Surrogate-model predictions

At the ML-HSE06 level, a complex of a Te atom occupying an O site and a C_i interstitial in θ-Al2O3 shows a charge-conserving binding energy for Te_O(0) + C_i(0) → Te_O–C_i(0) of 0.71 eV.